Task: estimate the ML-r²SCAN result for Ca2MnSi2 in C2/m, #12.
Answer: enthalpy of formation -0.49 eV/atom